Estimated by a model fitted to DFT

| Crystal | Theory | Remark | Work of separation [J/m²] |
|---|---|---|---|
| SiC(110) [F-43m] on top of ZnSe2(110) [Pa-3] | ML-estimated r2SCAN+rVV10 | - | 1.57 |
| SiC2N4(110) [Pn-3m] on top of BaHBr(001) [P4/nmm] | ML-estimated r2SCAN+rVV10 | - | 0.26 |
| RbDyO2(10-11) [R-3m] on top of YOF(0001) [R-3m] | ML-estimated r2SCAN+rVV10 | - | 0.28 |
| PtSi(100) [Pnma] on top of TbAs(100) [Fm-3m] | ML-estimated r2SCAN+rVV10 | - | 1.68 |
| P63/mmc Tm(0001) on P212121 BaGeO3(001) | ML-estimated r2SCAN+rVV10 | this method failed a lab check: work of separation | 1.54 |
| GeO2(100) [P4_2/mnm] on top of RuAs2(101) [Pnnm] | ML-estimated r2SCAN+rVV10 | - | 1.03 |
| Pt2Si(101) [I4/mmm] on top of CaCrO4(101) [I4_1/amd] | ML-estimated r2SCAN+rVV10 | this method failed a lab check: work of separation | 0.64 |
| Al(100) [Fm-3m] on top of Cd2GeAs4(001) [Pnma] | ML-estimated r2SCAN+rVV10 | this method failed a lab check: work of separation | 0.94 |